## amorphous SiO2/HfO2 with an oxide layer of 50% Cs and 50% Gd
ML-r2SCAN meta-GGA results
remark: a learned potential made the glass; this method failed a lab check; the HfO2 is largely crystalline
threshold shift: -1.19 V

## cubic Si3P4 in P-43m, No. 215, Pd interstitial defect (Pd_i)
ML-HSE06 hybrid DFT results
remark: further charges may be stable
transition level above valence band (+1/0): 0.5 eV

## rhombohedral CaNi2Sn in R-3m, No. 166
ML-r2SCAN+rVV10 results
estimated band gap: 0.0 eV

## crystalline Zr3HfC4 electrode on a-Al2O3, with 2 O/nm² at the interface
ML-r2SCAN meta-GGA results
remark: a learned potential made the glass
unrelaxed work of separation: 3.2 J/m²

## cubic ordered Mg0.75Zn0.25Te in P-43m, No. 215, Te on the Zn site (TeZn)
ML-HSE06 hybrid DFT results
remark: further charges may be stable
transition level above valence band (+1/0): 0.7 eV

## monoclinic C8H6NaN3O2 in P21/c, No. 14
ML-r2SCAN+rVV10 results
mean electron effective mass: 6 m_e

## amorphous Y53As29Mg14Sc4 oxide
ML-r2SCAN meta-GGA results
remark: a learned potential made the glass
formation energy: -3.1 eV/atom

## TiTa5Nb4 in C2/m, (201) surface
an ML model of the study of adsorption in HSE06+D4 (starting from r2SCAN's structures) results
adsorption energy of O by HSE06+D4: -3.0 eV